Machine-learning estimates, not calculations

surrogate r²SCAN+rVV10 gives the cubic LaP(100)/trigonal Sm2O2Se(01-11) interface a work of separation of 0.74 J/m².
surrogate r²SCAN+rVV10 gives the tetragonal Sr4As2O(001)/orthorhombic InOF(011) interface a work of separation of 1.6 J/m².
surrogate r²SCAN+rVV10 predicts that the hexagonal Ti5Si3(10-10)/hexagonal WC(10-10) interface has a work of separation of 5.14 J/m².
surrogate r²SCAN+rVV10 gives the monoclinic Ta6S(001)/cubic La(111) interface a work of separation of 3.2 J/m².
surrogate r²SCAN+rVV10 predicts that the trigonal IrGe4(10-11)/δ-ZnCl2(110) interface (remark: this method failed a lab check: work of separation) has a work of separation of 0.41 J/m².
surrogate r²SCAN+rVV10 predicts that Cd(0001) on ScB2(10−11) (aluminium diboride structure) (remark: this method has passed no lab check, and failed one on pairs that react) has a work of separation of 1.56 J/m².
surrogate r²SCAN+rVV10 predicts that the delafossite PtCoO2(01-12)/perovskite KMgH3(110) interface (remark: this method failed a lab check: work of separation) has a work of separation of 1.56 J/m².
surrogate r²SCAN+rVV10 gives the L12 HfIr3(111)/cubic Si(110) interface (remark: this method failed a lab check: work of separation) a work of separation of 4.29 J/m².
surrogate r²SCAN+rVV10 predicts that the hexagonal Ti2AlC(0001)/rhombohedral KDyS2(0001) interface (remark: this method failed a lab check: work of separation) has a work of separation of 0.38 J/m².
surrogate r²SCAN+rVV10 gives the cubic LaPd3(110)/tetragonal BaSe3(100) interface (remark: this method failed a lab check: work of separation) a work of separation of 2.01 J/m².
surrogate r²SCAN+rVV10 gives I4/mcm Ba3SiO5(001) on I41/a SrZnF4(101) a work of separation of 1.16 J/m².
surrogate r²SCAN+rVV10 predicts that the cubic ZrC(100)/orthorhombic Ta3N5(110) interface (remark: this method failed a lab check: work of separation) has a work of separation of 1.63 J/m².
surrogate r²SCAN+rVV10 predicts that the cubic NdB6(111)/rhombohedral MoB2(10-14) interface has a work of separation of 2.3 J/m².
surrogate r²SCAN+rVV10 predicts that the tetragonal FePt(001)/orthorhombic LaRh(001) interface has a work of separation of 3.3 J/m².
surrogate r²SCAN+rVV10 gives Pd(001) in contact with PbWO4(001) (scheelite structure) (remark: this method failed a lab check: a work of adhesion's change between two substrates) a work of separation of 0.94 J/m².
surrogate r²SCAN+rVV10 gives the hexagonal Ru(0001)/hexagonal Tm(10-11) interface a work of separation of 4.19 J/m².